Surrogate-model predictions for possibly hypothetical materials (not calculations)

Q: What does ML-hybrid DFT (HSE06) give for O on F's site in Ca5V3O12F (P63/m) (remark: further charges may be stable)?
A: The (0/-1) thermodynamic transition level above the valence band edge is 2.73 eV.

Task: estimate the ML-DFT (r2SCAN) result for Ba₃CaBr₄F₄ (P4mm).
Answer: hole effective mass 2.91 m₀

Q: What does ML-r2SCAN+rVV10 give for monolayer arsenene on PdBi2?
A: The unrelaxed work of separation W_sep is 0.32 J m⁻².

Q: What does ML-r2SCAN and r2SCAN+rVV10 give for MgZnAs₂ (P2₁/c)?
A: The ε∞ is 12.8.

Task: estimate the ML-DFT (r2SCAN) result for Zn₃AgBi₂F₁₅ (Pc).
Answer: hole effective mass 5.6 m₀

Q: What does ML-r2SCAN with HSE06 band edges give for the VPd₃/ZnO (101̄0) interface (remark: this method failed a lab check)?
A: The ΦBn is -0.13 eV.

Task: estimate the ML-DFT (r2SCAN) result for Sc21In3Si2O40 (Pna21).
Answer: ε∞ 4.11

Task: estimate the ML-DFT (r2SCAN) result for CaPdGa₃ (Cmcm).
Answer: estimated energy band gap 0.00 eV

Q: What does ML-r2SCAN+rVV10 with HSE06 band edges give for F on S's site in MgHgCd2S4 (I-42m) (in the growth that favours it most) (remark: further charges may be stable)?
A: The ΔHf (EF = E_VBM + Eg/2) is 1.29 eV.

Q: What does ML-r2SCAN+rVV10 with HSE06 band edges give for I222 Ag2BaSnS4(010) on Fm-3m PbTe(111), fit 3?
A: The valence-band offset (film minus the substrate) is -0.76 eV.

Q: What does ML-r2SCAN0 give for CdIn2O4 (Fd-3m)?
A: The ε∞ is 3.79.

Q: What does ML-r2SCAN+rVV10 give for Mo₂O₅F₂ (Cm)?
A: The me* is 1.28 m₀.

Task: estimate the ML-r2SCAN+rVV10 with HSE06 band edges result for L21 Co₂FeAl (100) on top of trigonal Te (101̄0) (remark: this method failed a lab check).
Answer: ΦBn 0.31 eV

Q: What does ML-r2SCAN+rVV10 with HSE06 band edges give for orthorhombic Cd₂GeAs₄ (100) with a monoclinic Y₂SiO₅ (101̄) overlayer?
A: The valence-band offset (film minus the substrate) is -3.44 eV.

Q: What does ML-RPBE give for the (111) surface of Sr15Ni6Ag2P3Rh9 (Cm)?
A: The ΔE_ads(CO) at the RPBE level is -1.96 eV.

Q: What does ML-r2SCAN+rVV10 give for 1L-MoSe₂/NiAl (110)?
A: The unrelaxed work of separation W_sep is 0.74 J m⁻².